Estimates, from a fitted model

Columns: ML-estimated Debye θ [kelvin]; ML-estimated melting point [K]; ML-estimated bulk modulus [gigapascals]
LuRe2: 250, 2890, 226
Sr3Mn6CrSb8: 220, 1269, 42.4
AgCr6Sb8: 250, 1136, 74
Mo5P0.65B2.35: 500, 2449, 287
Au2Sb: 170, 878, 105
LiAl0.94Ga0.06Ge: 470, 1150, 60
P6_3/mmc Hf3Rh7: 310, 2106, 210
TbAl4Ni9: 420, 1582, 155
I4/mmm K0.95Mo0.02Ni1.84Se2: 200, 1169, 37.4
LaCu0.28Ag0.12Te2: 210, 1497, 51
YH6P6: 320, 578, 21.6
GaNi2B4: 620, 1450, 202
TaNi2Sn: 220, 1702, 174
Cs2AgBr3: 110, 706, 14.5
YbCoBi: 180, 1360, 77
P6/mmm ScRh3Si2: 480, 2088, 199
Pnma RbGa2Hg3: 130, 566, 32.9
P-62m PrPAs: 300, 1603, 72
Ti2TeC: 470, 2262, 144
LaAgSi3: 380, 1408, 92
PmTi4Pd2: 280, 1470, 115
Pt3Rh: 280, 1902, 265
YGa3: 280, 1264, 73
F-43m GaCuHg2S4: 220, 1217, 67
NaZn(OCs)3·3H2O: 220, 671, 22.5
ZrReAl: 330, 2116, 178
HfAs3: 320, 1533, 105
FeYSSeO: 270, 1528, 71
HfScPd: 240, 1641, 115
Eu2PtPb12: 120, 756, 44.3
ZrPt2As1.3P0.7: 220, 1463, 169
ordered CdZn3Ge0.5Si0.5P4: 350, 1284, 76